These calculated values have been blurred a little, so none is exact

Formula & Space group & System & Method & Remark & Transition level ε(+4/+6) measured from the VBM [eV] \\
\hline
HfO2 & Pca2_1 & C_O–C_O center & approximate HSE06 & the host may rearrange around C_O–C_O(+6); C_O–C_O(+6) may not be converged; C_O–C_O(+4) may not be converged; a level of C_O–C_O may be missing & 2.03 \\